Every entry in this file is a machine-learned estimate of what the listed functional would return, not a calculated or measured result. Some random noise has been added.

Evaluating the interfacial segregation energy (energy at the preferred interface site, taking the semiconductor interior as zero) for an extra zinc atom between lattice sites in the interfacial region of TaC (rock salt)/SiGe (110) (remark: an idealized interface) with ML-DFT-r2SCAN gives about -2.8 eV.
Density functional theory with ML-DFT-HSE06 puts the binding energy of the complex (neutral pair from neutral constituents, energy released on pairing) for a substitutional niobium atom complexed with a substitutional vanadium atom in Ge at about 1.55 eV.
Next is a scandium interstitial next to a chromium interstitial in rock-salt magnesium oxide, where ML-DFT-HSE06 puts the association energy for neutral pair from neutral constituents (positive = bound) at about 3.9 eV.
What does ML-DFT-r2SCAN give for the minimum segregation energy (interface minus semiconductor interior, at the most favourable site) of platinum at an interstitial site located at the Si (110)/CoSi (FeSi type) boundary (remark: an idealized interface)? about -2.66 eV.
The ML-DFT-r2SCAN number for the relaxed separation energy per unit area of Ag (111)/ZrN (001) (rock salt type) with nitrogen at 5.7 atoms per nm² between film and substrate (remark: not checked against measurements) is about 0.9 J/m2.
Going by ML-DFT-r2SCAN, the segregation energy per atom (most stable interface position minus a position inside the semiconductor) for an extra ruthenium atom between lattice sites sitting between the a-La₀.₈Si₀.₂O₁.₆ film and the Si (001) surface (remark: an idealized interface; a learned potential made the glass) should be about -1.1 eV.
Density functional theory with ML-DFT-r2SCAN puts the segregation energy (final minus initial energy as the dopant leaves the semiconductor interior for the best interface site) for an extra boron atom between lattice sites where a-Si₀.₇Ge₀.₃O₂ meets Si (001) (remark: an idealized interface; a learned potential made the glass) at -3.5 eV.
In this work, the interfacial segregation energy (energy at the preferred interface site, taking the semiconductor interior as zero) for one chlorine atom in an interstitial position at the Si (001) face beneath a layer of Ca (remark: an idealized interface) at the ML-DFT-r2SCAN level is -7.28 eV.
The entry for a complex of titanium incorporated on the silicon sublattice and a sodium interstitial defect (Ti_{Si}–Na_{i}) in β-Si3N4 (P63/m) records the ML-DFT-HSE06 binding energy of the complex (neutral pair from neutral constituents, positive if bound) as 1.18 eV.
Next is a tungsten–bismuth defect pair (W$_\text{i}$–Bi$_\text{O}$) in monoclinic ZrO$_2$ (P2$_1$/c, monoclinic), where ML-DFT-HSE06 puts the E$_b$ (neutral defects, positive means attraction) at about 2.22 eV.
Entry for boron on the Ge sublattice at the junction of Zn and Ge (001) (remark: an idealized interface): ML-DFT-r2SCAN segregation energy = 0.2 eV.
For Al(Zn)-Mo(i) in zinc telluride (ZnTe), the association energy (neutral pair from neutral constituents, positive if bound) at the ML-DFT-HSE06 level of theory is 0.39 eV.
The relaxed film-substrate work of separation for the Ag (001)-on-GeO₂ (100) (rutile structure) interface carrying 9.2e14 carbon atoms per square centimetre (remark: not checked against measurements), according to ML-DFT-r2SCAN, is 0.1 J/m2.
